Learned estimates of DFT results for possibly hypothetical materials

ScAu/ZnO(000-1) contact; ML-r2SCAN; specific interfacial energy: -4.10 J/m^2
Al$_{0.9}$Lu$_{0.1}$O$_{1.5}$/3C-SiC gate stack; ML-r²SCAN with hybrid band edges (remark: a learned potential made the glass; this method failed a lab check); conduction-edge offset (insulator relative to the semiconductor): 2.53 eV
Au$_{2}$Mn$_{2}$Te in No. 63, (100)-oriented surface; ML-r²SCAN+rVV10; E$_{surf}$: 0.74 J/m^2
SrTeSe$_{2}$ in No. 6, Se-site N; ML-HSE06 (remark: further charges may be stable); charge-state transition level (0/-) referenced to the VBM: 0.06 eV
LaSb4S8 in R-3m; ML-r²SCAN+rVV10; plasma energy: 1.78 eV
SrZrO$_{3}$/BaSnO$_{3}$ grown on KTaO$_{3}$(001); an ML model of a dielectric-dependent hybrid+SOC (remark: this method failed a lab check); barrier height for electrons going from the first layer to the second layer: -2.46 eV
Hg3Ga6CeSe3S6 in P21/m, monoclinic; ML-r²SCAN+rVV10 (remark: without LO-TO splitting); highest optical phonon frequency at Γ: 377 cm-1
Y$_{3}$BC$_{3}$ in No. 63; ML-r2SCAN; intraband plasma energy at the r2SCAN level: 1.47 eV
TiSrTeO$_{6}$ in No. 149; ML-r2SCAN; estimated VBM–CBM gap: 3.09 eV
In$_{6}$Fe$_{3}$MoSi$_{2}$ in No. 162; ML-PBEsol; estimated VBM–CBM gap: 0.00 eV
Y$_{5}$Ca$_{2}$Te$_{5}$As$_{3}$ in No. 75; ML-r2SCAN; intrinsic resistivity at 300 K: 44.1 uOhm cm
glassy Ge$_{0.41}$Sb$_{0.33}$Te$_{0.14}$Se$_{0.12}$; ML-r²SCAN with HSE06's shift (remark: a learned potential made the glass; this method failed a lab check); estimated band gap energy by the Tauc method: 0.27 eV